Estimates for ideal, clean interfaces

P4/mmm MnAl(201) on Fm-3m CoSi2(110) by estimated r2SCAN+rVV10 → work of separation 3.65 J/m²
Fm-3m Co(100) on F-43m TmNiSb(110) by estimated r2SCAN+rVV10 (remark: this method failed a lab check: work of separation) → work of separation 2.98 J/m²
Fm-3m Cu(111) on P63/mmc Mg(10-10) by estimated r2SCAN+rVV10 → work of separation 2.29 J/m²
monoclinic TaS3 (10-1) grown on tetragonal TiAl (001) by estimated r2SCAN+rVV10 → work of separation 3.48 J/m²
bcc V (100) grown on cubic PbS (100) by estimated r2SCAN+rVV10 (remark: this method failed a lab check: work of separation) → work of separation 3.35 J/m²
P21/c Pd7Se2(001) on Cmcm YGe3(010) by estimated r2SCAN+rVV10 → work of separation 3.68 J/m²
P6/mmm NbB2(0001) on Fm-3m PrH2(111) by estimated r2SCAN+rVV10 → work of separation 2.92 J/m²
rhombohedral NiCl2 (0001) grown on fluorite CaF2 (110) by estimated r2SCAN+rVV10 → work of separation 0.24 J/m²